compound	symmetry	system	functional	remark	result
Sm₂InGe₂	P4/mbm	-	ML-PBEsol+SOC	-	electrical resistivity at 300 K 48 uOhm cm
amorphous In₂O₃-WO₃-Al₂O₃-SiO₂ (27.1 mol% In₂O₃, 15.7 mol% Al₂O₃ and 11.4 mol% SiO₂, balance WO₃)	-	-	ML-r2SCAN	a learned potential made the glass	static relative permittivity 11.0
Zn₂BeO₃	P6₃mc	zinc-site lithium (LiZn), at the chemical potential limit most favorable to the defect	ML-r2SCAN with HSE06 band edges	further charges may be stable	formation energy for E_F in the middle of the band gap 0.26 eV
InUF6	C2/m	-	ML-HSE06	-	estimated band gap E_g 3.06 eV
HoCr₄Al₈(0 0 1) surface	I4/mmm	-	ML-r2SCAN	-	E_surf 1.76 J/m²
Hf₄CuSi₄ on a zinc telluride (110) substrate	-	-	ML-r2SCAN	-	energy per unit interface area 0.94 J/m²
Ca4AlAsO8	P21/c	W on As's site	ML-HSE06	further charges may be stable	(+1/0) level relative to the valence band maximum 3.70 eV
ZnGa₂O₄(0 1 0) surface	P2₁/c	-	ML-r2SCAN	-	E_surf 1.21 J/m²
SrNi2(TeO3)2Cl2	P21	-	ML-r2SCAN	-	shear modulus 26.8 GPa
Ca5HfN4F2	Amm2	-	ML-r2SCAN	-	hole effective mass 1.99 m₀
Sc₆ReN₈	Fm-3m	-	ML-r2SCAN	-	K_0 206 GPa
Zr9AlNi2C3	Pm	-	ML-r2SCAN	-	formation enthalpy -0.57 eV/atom